ML estimates for real and hypothetical materials (not first-principles results).

HgNi3(CO3)4 (R32) was studied in ML-r2SCAN+U (remark: without LO-TO splitting), where its highest zone-center phonon equals 1522 cm-1.

PbZr(AsO4)2 (I-4m2) was studied in ML-r2SCAN+U (remark: without LO-TO splitting), where its highest zone-center phonon equals 889 cm-1.

Within ML-r2SCAN, TiMn5Ga2 (P-4m2) (remark: without LO-TO splitting) is found to have a highest zone-center phonon of 281 cm-1.

Within ML-r2SCAN, BaSrAc4O8 (I-4m2) (remark: without LO-TO splitting) is found to have a highest zone-center phonon of 475 cm-1.

Within ML-PBEsol+U, Na2TiOS2 (P21/c) (remark: without LO-TO splitting) is found to have a highest zone-center phonon of 783 cm-1.

Within ML-r2SCAN, TiTe (P-6m2) (remark: without LO-TO splitting) is found to have a highest zone-center phonon of 231 cm-1.

PuCl4 (I41/amd) was studied in ML-r2SCAN+rVV10 (remark: without LO-TO splitting), where its highest zone-center phonon equals 309 cm-1.

Within ML-r2SCAN, Ba2RaUO6 (P21/c) (remark: without LO-TO splitting) is found to have a highest zone-center phonon of 698 cm-1.

SrSb2B4O12 (C2/c) was studied in ML-r2SCAN (remark: without LO-TO splitting), where its highest zone-center phonon equals 1414 cm-1.

Within ML-r2SCAN, Y3RhO6 (R-3) (remark: without LO-TO splitting) is found to have a highest zone-center phonon of 626 cm-1.

Within ML-r2SCAN+rVV10, LaBeAlTe4 (P1) (remark: without LO-TO splitting) is found to have a highest zone-center phonon of 452 cm-1.

ytterbium oxychloride (YbOCl) (P4/nmm) was studied in ML-PBEsol+U (remark: without LO-TO splitting), where its highest zone-center phonon equals 511 cm-1.

Na4Cu2B6P3 (P-1) was studied in ML-r2SCAN+rVV10 (remark: without LO-TO splitting), where its highest zone-center phonon equals 1131 cm-1.

Within ML-r2SCAN, Sn7CO16 (Immm) (remark: without LO-TO splitting) is found to have a highest zone-center phonon of 1020 cm-1.

Co6Ge5 (C2/m) was studied in ML-r2SCAN (remark: without LO-TO splitting), where its highest zone-center phonon equals 330 cm-1.

Within ML-r2SCAN, SrCa3SnN4 (Cm) (remark: without LO-TO splitting) is found to have a highest zone-center phonon of 628 cm-1.